Estimates from a network trained on simulations for known or invented materials (not simulated directly):

- Na2In4N5H in P21/c: ML-r2SCAN meta-GGA formation energy -0.16 eV atom⁻¹